ML-r²SCAN+rVV10 with HSE06 band edges predicts that Fm-3m Pd(100) on R-3c GaF3(0001) (remark: this method failed a lab check) has a barrier height ΦBn of 2.4 eV.
ML-r²SCAN+rVV10 with HSE06 band edges predicts that a Fd-3m LiZn (111)/I-4 Cu2ZnSnSe4 (100) stack (remark: this method failed a lab check) has a barrier height ΦBn of 0.1 eV.
ML-r²SCAN+rVV10 with HSE06 band edges gives P63/mmc AuSn(10-11) on R-3m CuAlO2(01-12) (remark: this method failed a lab check) a barrier height ΦBn of 1.7 eV.
ML-r²SCAN+rVV10 with HSE06 band edges gives an Im-3m Ta (110)/P-3c1 Mg4Nb2O9 (0001) stack (remark: this method failed a lab check) a barrier height ΦBn of 0.7 eV.
ML-r²SCAN+rVV10 with HSE06 band edges gives an I41/amd YSi2 (001)/I4/mmm Ba2HfS4 (001) stack (remark: this method failed a lab check) a barrier height ΦBn of -0.4 eV.
ML-r²SCAN+rVV10 with HSE06 band edges predicts that an I4/mmm TiAl3 (101)/R-3m KNdTe2 (0001) stack (remark: this method failed a lab check; 4f levels left out) has a barrier height ΦBn of 1.6 eV.
ML-r²SCAN+rVV10 with HSE06 band edges gives an I41/amd Sn (100)/Fm-3m PbSe (100) stack (remark: this method failed a lab check) a barrier height ΦBn of -0.2 eV.
ML-r²SCAN+rVV10 with HSE06 band edges predicts that an Im-3m Li (100)/Fm-3m MgO (100) stack (remark: this method failed a lab check) has a barrier height ΦBn of 1.8 eV.
ML-r²SCAN+rVV10 with HSE06 band edges predicts that a Fm-3m Ag (100)/Fm-3m Li3Sb (100) stack (remark: this method failed a lab check) has a barrier height ΦBn of 0.8 eV.
ML-r²SCAN+rVV10 with HSE06 band edges predicts that a P63/mmc Hf (10-11)/C2/c ZnSiO3 (110) stack (remark: this method failed a lab check) has a barrier height ΦBn of 1.3 eV.
ML-r²SCAN+rVV10 with HSE06 band edges predicts that a Fm-3m VN (100)/F-43m TbNiSb (110) stack (remark: this method failed a lab check; 4f levels left out) has a barrier height ΦBn of 0.3 eV.
ML-r²SCAN+rVV10 with HSE06 band edges gives a Fm-3m Ag (110)/P42/mnm FeF2 (101) stack (remark: this method failed a lab check) a barrier height ΦBn of 2.0 eV.
ML-r²SCAN+rVV10 with HSE06 band edges predicts that a Fm-3m PrH2 (110)/I-42d CuAlS2 (101) stack (remark: this method failed a lab check; 4f levels left out) has a barrier height ΦBn of 0.8 eV.
ML-r²SCAN+rVV10 with HSE06 band edges gives a Fm-3m ZrC (100)/Pmc21 AlGaN2 (100) [wurtzite (11-20)] stack, fit 2 (remark: this method failed a lab check) a barrier height ΦBn of 2.1 eV.
ML-r²SCAN+rVV10 with HSE06 band edges predicts that a Fm-3m ScSb (100)/Fdd2 Ba3P4 (110) stack (remark: this method failed a lab check) has a barrier height ΦBn of 0.5 eV.
ML-r²SCAN+rVV10 with HSE06 band edges predicts that a P-62m TaN (10-10)/P3121 Te (10-10) stack (remark: this method failed a lab check) has a barrier height ΦBn of 0.2 eV.
ML-r²SCAN+rVV10 with HSE06 band edges predicts that a P-6m2 NbN (10-10)/P21/c SrNb2O6 (101) stack (remark: this method failed a lab check) has a barrier height ΦBn of 1.1 eV.
ML-r²SCAN+rVV10 with HSE06 band edges predicts that P63/mmc Pt2B(0001) on R-3 MgTiO3(0001) (remark: this method failed a lab check) has a barrier height ΦBn of 1.9 eV.
ML-r²SCAN+rVV10 with HSE06 band edges gives a P63/mmc Zr (0001)/R-3m Sr3V2O8 (0001) stack, fit 2 (remark: this method failed a lab check) a barrier height ΦBn of 0.5 eV.
ML-r²SCAN+rVV10 with HSE06 band edges gives an I4/mmm In (001)/C2/c SrSiO3 (11-1) stack (remark: this method failed a lab check) a barrier height ΦBn of 1.9 eV.
ML-r²SCAN+rVV10 with HSE06 band edges gives I41/amd Sn(100) on Pnma LaAsTe(001) (remark: this method failed a lab check) a barrier height ΦBn of 0.1 eV.
ML-r²SCAN+rVV10 with HSE06 band edges predicts that a Fm-3m TiC (100)/P-3m1 ZrS2 (0001) stack (remark: this method failed a lab check) has a barrier height ΦBn of 0.2 eV.
ML-r²SCAN+rVV10 with HSE06 band edges gives a Pmmn CuTe (001)/Fm-3m CaF2 (111) stack (remark: this method failed a lab check) a barrier height ΦBn of 4.6 eV.
ML-r²SCAN+rVV10 with HSE06 band edges predicts that Pm-3m ZrIr3(100) on P-4m2 AlGaAs2(001) [zincblende (100)] (remark: this method failed a lab check) has a barrier height ΦBn of 1.0 eV.
ML-r²SCAN+rVV10 with HSE06 band edges gives a C2/m Pt3Si (10-1)/Pnma MoO3 (100) stack (remark: this method failed a lab check) a barrier height ΦBn of 0.2 eV.
ML-r²SCAN+rVV10 with HSE06 band edges predicts that an I41md TaP (101)/Fm-3m CsH (100) stack (remark: this method failed a lab check) has a barrier height ΦBn of 0.8 eV.
ML-r²SCAN+rVV10 with HSE06 band edges gives a Fm-3m NbN (100)/F-43m InP (110) stack (remark: this method failed a lab check) a barrier height ΦBn of 0.5 eV.
ML-r²SCAN+rVV10 with HSE06 band edges gives Pm-3m TiTc(100) on Pna21 BiInO3(100) (remark: this method failed a lab check) a barrier height ΦBn of 1.6 eV.
ML-r²SCAN+rVV10 with HSE06 band edges gives a C2/m Ni3Sn4 (001)/Pbca ZnSb (001) stack (remark: this method failed a lab check) a barrier height ΦBn of 0.5 eV.
ML-r²SCAN+rVV10 with HSE06 band edges predicts that an Im-3m K (100)/Fm-3m HfO2 (110) stack, fit 4 (remark: this method failed a lab check) has a barrier height ΦBn of 0.9 eV.
ML-r²SCAN+rVV10 with HSE06 band edges gives a Pbcn Mo2C (101)/Pmn21 Cu3AsS4 (010) stack (remark: this method failed a lab check) a barrier height ΦBn of 0.5 eV.
ML-r²SCAN+rVV10 with HSE06 band edges predicts that a Fm-3m ScAs (100)/I41/a CaZnF4 (001) stack (remark: this method failed a lab check) has a barrier height ΦBn of 1.5 eV.